monoclinic In3Al3SiS8 [C2] was studied in ML-r²SCAN+rVV10, where its mean lattice thermal conductivity with one isotope of each element at 300 K by the Boltzmann equation in r2SCAN equals 0.9 W/(m K).

Within ML-r²SCAN+rVV10, monoclinic BaGaAlTe4 [P21] (for T = 300 K) is found to have an isotopically pure lattice thermal conductivity of 1.0 W/(m K).

Within ML-r²SCAN+rVV10, orthorhombic KPtPaSe3 [Cmcm] (for T = 300 K) is found to have an isotopically pure lattice thermal conductivity of 1.1 W/(m K).

NdZrO4 [C2/c] (at 300 K) was studied in ML-DFT (r2SCAN), where its isotopically pure lattice thermal conductivity equals 5 W/(m K).

GaSi2Ge2As [P4/nbm] (temperature: 300) was studied in ML-r²SCAN+rVV10, where its mean lattice thermal conductivity with one isotope of each element at 300 K by the Boltzmann equation in r2SCAN equals 56 W/(m K).

YAs3N6 [Fdd2] (temperature: 300) was studied in ML-DFT (r2SCAN), where its mean lattice thermal conductivity with one isotope of each element at 300 K by the Boltzmann equation in r2SCAN equals 5 W/(m K).

tetragonal LiCuHgGeSe4 [I-4] (for T = 300 K) was studied in ML-r²SCAN+rVV10, where its isotopically pure lattice thermal conductivity equals 1.3 W/(m K).

Within ML-DFT (r2SCAN), orthorhombic SrNpO3 [Imma] (for T = 300 K) is found to have an isotopically pure lattice thermal conductivity of 3.0 W/(m K).

Sr(SCN)2 [C2/c] (at 300 K) was studied in ML-DFT (r2SCAN), where its isotopically pure lattice thermal conductivity equals 1.2 W/(m K).

NaBaNdSi3O9 [P212121] (at 300 K) was studied in ML-DFT (r2SCAN), where its isotopically pure lattice thermal conductivity equals 1.5 W/(m K).

Within ML-DFT (r2SCAN), orthorhombic Ca2MnOsO6 [Cmmm] (for T = 300 K) is found to have an isotopically pure lattice thermal conductivity of 5 W/(m K).

Within ML-DFT (r2SCAN), LaY3O6 [Ia-3] is found to have a mean lattice thermal conductivity with one isotope of each element at 300 K by the Boltzmann equation in r2SCAN of 8 W/(m K).